Properties predicted by machine learning for materials that may not exist

We ran an ML model of a dielectric-dependent hybrid with spin–orbit coupling on a SrZrO3/BaHf0.75Sn0.25O3 heterostructure on BiAl0.25Sc0.75O3(001) (remark: this method failed a lab check) and found that its electron barrier from the first layer into the second is 0.3 eV.
We ran an ML model of a dielectric-dependent hybrid with spin–orbit coupling on CaHfO3/K0.5Na0.5Ta0.25Nb0.75O3 on GdScO3(001) (remark: this method failed a lab check) and found that its electron barrier from the first layer into the second is -3.2 eV.
When a β-AlIn0.5Ga0.5O3/β-In0.25Ga1.75O3 heterostructure on β-Ga2O3(010) is calculated with an ML model of a dielectric-dependent hybrid with spin–orbit coupling (remark: this method failed a lab check), the electron barrier from the first layer into the second is -0.3 eV.
When a β-Al1.25In0.25Ga0.5O3/β-Al0.25Ga1.75O3 heterostructure on β-Al0.25In0.25Ga1.5O3(001) is calculated with an ML model of a dielectric-dependent hybrid with spin–orbit coupling (remark: this method failed a lab check), the electron barrier from the first layer into the second is -0.5 eV.
We ran an ML model of a dielectric-dependent hybrid with spin–orbit coupling on β-In0.25Ga1.75O3/β-Al0.75Ga1.25O3 on β-In0.25Ga1.75O3(001) (remark: this method failed a lab check) and found that its electron barrier from the first layer into the second is 0.7 eV.
When β-Al0.5In0.25Ga1.25O3/β-AlIn0.5Ga0.5O3 on β-Al0.5Ga1.5O3(001) is calculated with an ML model of a dielectric-dependent hybrid with spin–orbit coupling (remark: this method failed a lab check), the electron barrier from the first layer into the second is -0.1 eV.
When a KNbO3/PbTiO3 heterostructure on GdScO3(001) is calculated with an ML model of a dielectric-dependent hybrid with spin–orbit coupling (remark: this method failed a lab check), the electron barrier from the first layer into the second is 0.5 eV.
We ran an ML model of a dielectric-dependent hybrid with spin–orbit coupling on a β-Al0.5Ga1.5O3/β-Al1.25In0.25Ga0.5O3 heterostructure on β-Al2O3(001) (remark: this method failed a lab check) and found that its electron barrier from the first layer into the second is 0.2 eV.
When β-Ga2O3/β-LuBO3 on β-In0.25Ga1.75O3(010) is calculated with an ML model of a dielectric-dependent hybrid with spin–orbit coupling (remark: this method failed a lab check), the electron barrier from the first layer into the second is 2.0 eV.
When a β-Al0.25Ga1.75O3/β-Al0.25In0.5Ga1.25O3 heterostructure on β-Al0.5In0.25Ga1.25O3(001) is calculated with an ML model of a dielectric-dependent hybrid with spin–orbit coupling (remark: this method failed a lab check), the electron barrier from the first layer into the second is -0.3 eV.
We ran an ML model of a dielectric-dependent hybrid with spin–orbit coupling on a NaNbO3/PbTiO3 heterostructure on LaAl0.5In0.5O3(001) (remark: this method failed a lab check) and found that its electron barrier from the first layer into the second is 0.2 eV.
When a β-Ga2O3/β-Al0.75In0.5Ga0.75O3 heterostructure on β-Al0.5Ga1.5O3(001) is calculated with an ML model of a dielectric-dependent hybrid with spin–orbit coupling (remark: this method failed a lab check), the electron barrier from the first layer into the second is 0.0 eV.
When a β-AlGaO3/β-Al0.75In0.5Ga0.75O3 heterostructure on β-Al1.5Ga0.5O3(001) is calculated with an ML model of a dielectric-dependent hybrid with spin–orbit coupling (remark: this method failed a lab check), the electron barrier from the first layer into the second is -1.1 eV.
When a BaZrO3/BaZr0.75Sn0.25O3 heterostructure on Ba0.5Sr0.5TiO3(001) is calculated with an ML model of a dielectric-dependent hybrid with spin–orbit coupling (remark: this method failed a lab check), the electron barrier from the first layer into the second is 0.5 eV.
We ran an ML model of a dielectric-dependent hybrid with spin–orbit coupling on a β-Al1.25Ga0.75O3/β-Al1.5Ga0.5O3 heterostructure on β-AlGaO3(001) (remark: this method failed a lab check) and found that its electron barrier from the first layer into the second is 0.2 eV.
When a La0.5Y0.5GaO3/Ba0.5Sr0.5Zr0.25Hf0.75O3 heterostructure on PbZr0.25Sn0.75O3(001) is calculated with an ML model of a dielectric-dependent hybrid with spin–orbit coupling (remark: this method failed a lab check), the electron barrier from the first layer into the second is 0.1 eV.